Surrogate-model predictions

the Ni3N (10-11)/InPO4 (112) interface was studied in ML-estimated r2SCAN+rVV10 (remark: this method failed a lab check: work of separation), where its work of separation W_sep equals 1.63 J m⁻².

Within ML-estimated r2SCAN+rVV10, Al3Sc(111) on B-ended TaB2(0001) (aluminium diboride structure) (remark: this method has passed no lab check, and failed one on pairs that react) is found to have a work of separation W_sep of 2.82 J m⁻².

the Ca4Bi2O (001)/BP (110) interface was studied in ML-estimated r2SCAN+rVV10, where its work of separation W_sep equals 0.86 J m⁻².

the Ti3SiC2 (0001)/ZrPtGe (001) interface was studied in ML-estimated r2SCAN+rVV10, where its work of separation W_sep equals 4.44 J m⁻².